## GaCuIBr3 (space group P21)
ML-r²SCAN results
ε_∞ (r2SCAN): 4.0

## film of Ru (0001) on LaInO3 (100)
ML-r2SCAN+rVV10 with HSE06 band edges results
E_c − E_F at the interface: 1.5 eV

## a-SiO2/(Ho,Eu)O_x/a-HfO2 (Ho:Eu = 75:25 in the interlayer)
ML-r²SCAN results
remark: a learned potential made the glass; this method failed a lab check; the HfO2 is largely crystalline
threshold-voltage change (ΔV_TH): -0.37 V

## amorphous B71C18N11 (at.%, 1.921 g/cm3)
ML-r2SCAN+rVV10 results
remark: a learned potential made the glass
E: 202 GPa